Surrogate-model predictions

| compound | space group | case | functional | remark | result |
|---|---|---|---|---|---|
| CuAu-type InGaAs2 | - | Li substituting for Ga next to an extra, interstitial H atom, an ordered alloy | ML-HSE06 | - | binding energy (positive if they attract) (between neutral defects) 1.56 eV |
| SnO | - | S_O-V_O pair with charge +2, tetragonal | ML-predicted r2SCAN | - | diffusion barrier 1.53 eV |
| alpha-Al2O3 | R-3c | F_O substitutional defect and an interstitial Cu atom side by side | surrogate HSE06 | - | complex binding energy for total charge +4 -1.16 eV |
| zinc-blende SiGe | F-43m | K on Si's site next to interstitial O, an ordered alloy | ML-estimated HSE06 | - | binding energy for all-neutral constituents 0.76 eV |
| zinc-blende AlAs | F-43m | nearest-neighbor pair of magnesium replacing an aluminum atom and a potassium atom occupying an aluminum site | surrogate HSE06 | shallow levels aren't counted | location of ε(-2/-3) above the valence band edge 1.46 eV |
| 4H-SiC | - | Br_C-Zn_Si pair | ML-predicted HSE06 | shallow levels aren't counted | transition level for 0/-1 relative to the VBM 2.65 eV |
| wurtzite GaN | P63mc | As on N's site next to Te on N's site | estimated HSE06 | shallow levels aren't counted | thermodynamic charge transition level (+2/+1) from the valence band 0.54 eV |
| HfZrO4 | Pc | complex of a Ga atom occupying a Hf site and a K_Zr substitution, an ordered alloy | ML-HSE06 | shallow levels aren't counted | thermodynamic charge transition level (-1/-2) from the valence band 1.32 eV |
| Si2N2O | Cmc21 | Ta at a site normally held by Si adjacent to a single Al atom replacing Si | estimated HSE06 | - | energy lowering upon pairing, Al_Si(-1) + Ta_Si(+1) → Al_Si–Ta_Si(0) 0.89 eV |
| wurtzite ZnO | P63mc | P_O-S_O complex | surrogate HSE06 | - | fixed-charge binding energy (q = +1) 0.57 eV |
| zircon-type HfSiO4 | - | Sc_Hf-F_i pair | ML-predicted HSE06 | - | pair binding energy at total charge 0 0.93 eV |
| bixbyite Y2O3 | - | first-neighbour pair formed by the Si-on-Y substitution and interstitial Ni | ML-estimated HSE06 | shallow levels aren't counted | energy of the -1/-2 transition below the conduction band bottom 0.63 eV |
| cubic BAs | F-43m | P on B's site next to interstitial H | surrogate HSE06 | - | binding energy when E_F lies at mid-gap 1.68 eV |
| diamond cubic Si | Fd-3m | interstitial chromium next to interstitial manganese | estimated HSE06 | - | binding energy of the complex formed via Cr_i(+1) + Mn_i(0) → Cr_i–Mn_i(+1) 0.94 eV |
| Si3N4 | - | C(i), q = 0, β-phase | ML-predicted r2SCAN | - | activation energy for migration 1.1 eV |
| monoclinic ZrO2 | - | Sc-on-Zr substitution directly beside K occupying one Zr site | surrogate HSE06 | - | complex binding energy for total charge -2 0.46 eV |
| cubic GaAs | - | Cl_As-Mg_Ga complex | ML-estimated HSE06 | - | association energy for Cl_As(0) + Mg_Ga(-1) → Cl_As–Mg_Ga(-1) 0.76 eV |
| germanium | - | Ag interstitial [0] | ML-estimated r2SCAN | - | kinetic barrier to long-range diffusion 0.28 eV |
| α-quartz SiO2 | - | nearest-neighbour pair of Ga occupying one O site and substitutional Sc on the Si site | estimated HSE06 | - | binding energy at E_F = the valence band's top 4.86 eV |
| bixbyite In2O3 | - | nearest-neighbor pair of P in place of one In atom and Ga in place of one In atom | ML-estimated HSE06 | - | binding energy for Ga_In(0) + P_In(+2) → Ga_In–P_In(+2) 0.29 eV |
| ZnS | F-43m | germanium migration by the interstitial mechanism, zinc-blende, charge +4 | ML-r2SCAN | - | kinetic barrier to long-range diffusion 1.85 eV |
| InGaZnO4 | P2/m | vacancy on the O site beside Na at a Zn site, an ordered alloy | ML-predicted HSE06 | - | neutral complex dissociation energy 2.62 eV |
| rutile TiO2 | P42/mnm | C_i interstitial paired with a Ni_i interstitial | ML-estimated HSE06 | - | binding energy for E_F pinned at mid-gap -0.17 eV |
| beta-Ga2O3 | C2/m | nearest-neighbor pair of interstitial O and an extra, interstitial N atom | ML-HSE06 | shallow levels aren't counted | ε(+2/+1) measured down from the conduction band edge 3 eV |